Output of a DFT surrogate (not simulated directly)

We ran ML-r2SCAN+rVV10 on amorphous In33Al31Ga21Zr15 oxide (remark: a learned potential made the glass) and found that its Young's modulus is 122 GPa.

We ran ML-r2SCAN+rVV10 on amorphous Y0.5Hf0.42Lu0.08O1.71 (remark: a learned potential made the glass) and found that its Young's modulus is 127 GPa.

When amorphous Bi0.61H0.39 (ρ = 2.063 g/cm³) is calculated with ML-r2SCAN+rVV10 (remark: a learned potential made the glass), the Young's modulus is 39 GPa.

When Fe0.75Ta0.07P0.18 glass is calculated with ML-DFT-r2SCAN (remark: a learned potential made the glass; the modulus is about 15% above a fully relaxed glass's), the Young's modulus is 151 GPa.

When amorphous Ti18Ge82 is calculated with ML-r2SCAN+rVV10 (remark: a learned potential made the glass), the Young's modulus is 82 GPa.

When amorphous Fe78Co13P6Y3 is calculated with ML-DFT-r2SCAN (remark: a learned potential made the glass; the modulus is about 15% above a fully relaxed glass's), the Young's modulus is 139 GPa.

We ran ML-r2SCAN+rVV10 on amorphous Sn0.53Ga0.35W0.12O1.945 (remark: a learned potential made the glass) and found that its Young's modulus is 114 GPa.

When amorphous Si0.28Sb0.27P0.45 is calculated with ML-r2SCAN+rVV10 (remark: a learned potential made the glass), the Young's modulus is 46 GPa.

When amorphous Hf53Ti47 oxynitride with 18% N is calculated with ML-r2SCAN+rVV10 (remark: a learned potential made the glass), the Young's modulus is 150 GPa.

When amorphous Si0.72P0.16La0.12O2.02 is calculated with ML-r2SCAN+rVV10 (remark: a learned potential made the glass), the Young's modulus is 60 GPa.

We ran ML-r2SCAN+rVV10 on amorphous Ga0.45Se0.4S0.15 (remark: a learned potential made the glass) and found that its Young's modulus is 46 GPa.

We ran ML-r2SCAN+rVV10 on amorphous Ga66Hf20Sb14 oxide (remark: a learned potential made the glass) and found that its Young's modulus is 123 GPa.

When amorphous Sn28Ge26Se46 is calculated with ML-r2SCAN+rVV10 (remark: a learned potential made the glass), the Young's modulus is 30 GPa.

We ran ML-r2SCAN+rVV10 on amorphous Ti0.57Ga0.35Zn0.08O1.745 (remark: a learned potential made the glass) and found that its Young's modulus is 115 GPa.

When amorphous Si25N45H24C6 at 2.658 g/cm³ is calculated with ML-r2SCAN+rVV10 (remark: a learned potential made the glass), the Young's modulus is 196 GPa.

When amorphous Sc60Zn19Bi14Si7 oxide is calculated with ML-r2SCAN+rVV10 (remark: a learned potential made the glass), the Young's modulus is 106 GPa.